Surrogate-model predictions

Task: estimate the surrogate r2SCAN+rVV10 result for vanadium nitride (100)/dimolybdenum carbide (101).
Answer: work of separation W_sep 3.3 J/m2

Q: What does surrogate r2SCAN+rVV10 give for hafnium(0001)/zirconium monosilicide (111)?
A: The work of separation W_sep is 3.3 J/m2.